Surrogate-model predictions

At the estimated r2SCAN+rVV10 level, Pt(001) on Ga2O3(11−20) (corundum structure) (remark: this method failed a lab check: a work of adhesion's change between two substrates) shows a work of separation of 1.4 J/m².

At the estimated r2SCAN+rVV10 level, TmAu(100) with a Ru2Si(010) overlayer shows a work of separation of 3.7 J/m².

At the estimated r2SCAN+rVV10 level, CuInO2(01-12) with a NiSb(10-10) overlayer (remark: this method failed a lab check: work of separation) shows a work of separation of 0.6 J/m².

According to estimated r2SCAN+rVV10, Fm-3m PbF2(111) on Fm-3m Rb2SnCl6(111) has a work of separation of 0.3 J/m².

According to estimated r2SCAN+rVV10, Ti3O(0001) with a ZrTe2(0001) overlayer has a work of separation of 2 J/m².

According to estimated r2SCAN+rVV10, CsS(011) with a Gd3NbO7(111) overlayer has a work of separation of 1 J/m².

At the estimated r2SCAN+rVV10 level, P63/mmc Hf(0001) on P42/mnm MoO2(101) shows a work of separation of 4.6 J/m².

According to estimated r2SCAN+rVV10, monoclinic MoO2(010) with an AuSn(0001) overlayer has a work of separation of 0.8 J/m².

According to estimated r2SCAN+rVV10, SiC(100) [F-43m] with a BaZrN2(001) overlayer has a work of separation of 3.8 J/m².

At the estimated r2SCAN+rVV10 level, Fm-3m LaSb(100) on Pnma GeS(100) (remark: this method failed a lab check: work of separation) shows a work of separation of 0.7 J/m².

At the estimated r2SCAN+rVV10 level, Ir3Ge7(100) with a SrMg(110) overlayer shows a work of separation of 2.2 J/m².

According to estimated r2SCAN+rVV10, bcc W(110) with a MoSi2(001) overlayer has a work of separation of 4.7 J/m².

According to estimated r2SCAN+rVV10, C2/m NbAs2(20-1) on P63/mmc MoTe2(0001) (remark: this method failed a lab check: work of separation) has a work of separation of 0.5 J/m².

At the estimated r2SCAN+rVV10 level, MgSe2(100) with a cubic TaN(100) overlayer (remark: this method failed a lab check: work of separation) shows a work of separation of 1.4 J/m².

According to estimated r2SCAN+rVV10, YNiSb(110) with an YZn(110) overlayer (remark: this method failed a lab check: work of separation) has a work of separation of 2.2 J/m².

According to estimated r2SCAN+rVV10, KrF2(101) with a hexagonal Co(10-10) overlayer (remark: this method failed a lab check: work of separation) has a work of separation of 3.3 J/m².

According to estimated r2SCAN+rVV10, Pb(111) in contact with anti-CdI2-type Nb2C(0001) (remark: this method has passed no lab check, and failed one on pairs that react) has a work of separation of 2.7 J/m².

At the estimated r2SCAN+rVV10 level, ErMg(111) with a NbRh3(111) overlayer shows a work of separation of 3.8 J/m².

According to estimated r2SCAN+rVV10, YZn(100) with a BaAg2(011) overlayer has a work of separation of 1.6 J/m².

At the estimated r2SCAN+rVV10 level, TiAl(101) in contact with Sr-terminated orthorhombic perovskite-type SrZrO3(010) (remark: this method failed a lab check: a work of adhesion's change between two substrates) shows a work of separation of 1.1 J/m².

According to estimated r2SCAN+rVV10, Rb2PtCl6(111) with a ZrGeO4(112) overlayer has a work of separation of 0.4 J/m².

According to estimated r2SCAN+rVV10, R-3m Ge4As2Te7(0001) on P-3m1 MgI2(0001) has a work of separation of 0.2 J/m².

According to estimated r2SCAN+rVV10, hexagonal CdS(10-10) with a Cu2HgSiSe4(010) overlayer has a work of separation of 0.8 J/m².

According to estimated r2SCAN+rVV10, RhSi(111) with a hexagonal C(0001) overlayer has a work of separation of 0.7 J/m².